# Approximate values from a learned model

Nb7Co6 μ phase; ML-r2SCAN meta-GGA; largest magnetic moment from the spin density integrated over an atomic sphere 1.2 Bohr magnetons
Sc5IrRu2 (space group No. 55); ML-r2SCAN meta-GGA; largest magnetic moment from the spin density integrated over an atomic sphere 0.3 Bohr magnetons
La9Fe2O8 (space group No. 12); ML-r2SCAN meta-GGA; largest magnetic moment from the spin density integrated over an atomic sphere 2.1 Bohr magnetons
Fe3AuSb12 (space group No. 148); ML-r2SCAN meta-GGA; largest magnetic moment from the spin density integrated over an atomic sphere 1.6 Bohr magnetons
K2Co3S4 (space group Fmmm); ML-r2SCAN+rVV10; largest magnetic moment from the spin density integrated over an atomic sphere 1.9 Bohr magnetons
HgSiV(AsO4)2F2 (space group No. 2); ML-r2SCAN+U; largest magnetic moment from the spin density integrated over an atomic sphere 0.8 Bohr magnetons
InBiRu2O7 (space group Imma); ML-r2SCAN meta-GGA; largest magnetic moment from the spin density integrated over an atomic sphere 1.1 Bohr magnetons
PuHf2 (space group No. 191); ML-r2SCAN meta-GGA; largest magnetic moment from the spin density integrated over an atomic sphere 4.8 Bohr magnetons
La2FeRh3B4 (space group P-4m2); ML-r2SCAN meta-GGA; largest magnetic moment from the spin density integrated over an atomic sphere 1.5 Bohr magnetons
cubic Cr3B7O13Br; ML-r2SCAN+U; largest magnetic moment from the spin density integrated over an atomic sphere 3.2 Bohr magnetons
CaCdV(PO4)2F2 (space group P-1); ML-r2SCAN+U; largest magnetic moment from the spin density integrated over an atomic sphere 0.8 Bohr magnetons
Mn11Zn2Rh6O22 (space group No. 43); ML-r2SCAN+U; largest magnetic moment from the spin density integrated over an atomic sphere 4.1 Bohr magnetons
MgNiCo2O6 (space group No. 2); ML-r2SCAN+U; largest magnetic moment from the spin density integrated over an atomic sphere 1.6 Bohr magnetons
Y15Ti5Ru16Pt3C (space group Pm); ML-r2SCAN meta-GGA; largest magnetic moment from the spin density integrated over an atomic sphere 0.3 Bohr magnetons
Sr2BiIrSe6 (space group No. 14); ML-r2SCAN meta-GGA; largest magnetic moment from the spin density integrated over an atomic sphere 0.4 Bohr magnetons
Ba2SrTa2NiO9 (space group No. 12); ML-r2SCAN+U; largest magnetic moment from the spin density integrated over an atomic sphere 1.7 Bohr magnetons
Fe3NiZn12 (space group No. 119); ML-r2SCAN meta-GGA; largest magnetic moment from the spin density integrated over an atomic sphere 2.7 Bohr magnetons
Mn3SbRh6N2 (space group No. 160); ML-r2SCAN meta-GGA; largest magnetic moment from the spin density integrated over an atomic sphere 3.7 Bohr magnetons
Yb3Fe3Co6Ir2 (space group Fd-3m); ML-r2SCAN meta-GGA; largest magnetic moment from the spin density integrated over an atomic sphere 2.9 Bohr magnetons
MgMnV(IO4)2F2 (space group P-1); ML-r2SCAN+U; largest magnetic moment from the spin density integrated over an atomic sphere 3.5 Bohr magnetons
VPd8Zn2 (space group No. 12); ML-r2SCAN meta-GGA; largest magnetic moment from the spin density integrated over an atomic sphere 1.6 Bohr magnetons
Mn2Ru(CN)6 (space group No. 162); ML-r2SCAN meta-GGA; largest magnetic moment from the spin density integrated over an atomic sphere 4.3 Bohr magnetons
CuNiS2 (space group No. 2); ML-r2SCAN meta-GGA; largest magnetic moment from the spin density integrated over an atomic sphere 0.7 Bohr magnetons
Ti6Co3Ni2Rh (space group P-3c1); ML-r2SCAN meta-GGA; largest magnetic moment from the spin density integrated over an atomic sphere 1.5 Bohr magnetons
Sc2Mo2Co3 (space group R-3m); ML-r2SCAN meta-GGA; largest magnetic moment from the spin density integrated over an atomic sphere 1.1 Bohr magnetons
La5Cu6O4S7 (space group P-3m1); ML-r2SCAN meta-GGA; largest magnetic moment from the spin density integrated over an atomic sphere 0.3 Bohr magnetons
Sc6Ti4Cr6Mo4C15 (space group No. 74); ML-r2SCAN meta-GGA; largest magnetic moment from the spin density integrated over an atomic sphere 1.5 Bohr magnetons
HfMn4Ge2 (space group No. 136); ML-r2SCAN meta-GGA; largest magnetic moment from the spin density integrated over an atomic sphere 3.3 Bohr magnetons
SrNi3C18Se6O52 (space group No. 1); ML-r2SCAN+U; largest magnetic moment from the spin density integrated over an atomic sphere 1.8 Bohr magnetons
SrRuS3 (space group No. 11); ML-r2SCAN meta-GGA; largest magnetic moment from the spin density integrated over an atomic sphere 0.7 Bohr magnetons
Cu3(SeO3)2Cl2 (space group No. 2); ML-r2SCAN+U; largest magnetic moment from the spin density integrated over an atomic sphere 0.7 Bohr magnetons
Hf2Cr4Zn3Mn3 (space group C2/c); ML-r2SCAN meta-GGA; largest magnetic moment from the spin density integrated over an atomic sphere 3.3 Bohr magnetons